Rough figures, taken from calculations and perturbed at random

wurtzite ZnO in P63mc, V_O defect and In occupying one Zn site on neighbouring sites | approximate HSE06 | neutral-state association energy: 0.23 eV